Neural-network predictions for real and hypothetical materials

W<sub>2</sub>Sr<sub>3</sub>O<sub>9</sub> in #5 by ML-DFT-r2SCAN → electron polaron binding 261 meV
Sm16YbCu7Bi32 in C2/m by ML-r2SCAN+rVV10 → density 10 g/cm³
InAuS<sub>2</sub> in #121 by ML-r2SCAN+rVV10 shifted to the HSE06 gap → direct absorption at 589 nm 0 per μm
Pd3SbS5 in P212121 by ML-DFT-r2SCAN → Young's modulus 74 GPa